## CuTiS3 (Cmc2_1)
ML-r2SCAN results
cohesive energy: 4.5 eV/atom